Machine-learning estimates, not calculations

* baddeleyite-type hafnium oxide, Fe_i–O_i: ML-estimated hybrid DFT (HSE06) (remark: shallow levels aren't counted) transition level above valence band (+4/+3) 0.66 eV